Learned estimates of DFT results for real and hypothetical materials (not simulated directly)

Within ML-r²SCAN with HSE06 band edges, a FeZn13/β-Ga2O3 (010) Schottky junction (remark: this method failed a lab check) is found to have a barrier height ΦBn of 0.8 eV.
Within ML-DFT-PBEsol, NaY3O4 (R-3m) is found to have a predicted VBM–CBM gap of 0.0 eV.
Within ML-HSE06 with spin–orbit coupling, an AlAs0.0625P0.375Sb0.5625/Al0.25Ga0.75As0.5625Sb0.4375 heterostructure, coherently strained to (001)-oriented InP (remark: this method failed a lab check) is found to have a CBO (second layer − the first layer) of 0.0 eV.
Within ML-r²SCAN+rVV10, the interface between Re (0001) and Zr-terminated CaZrO3 (010) (remark: this method failed a lab check) is found to have a work of separation W_sep of 1.7 J/m^2.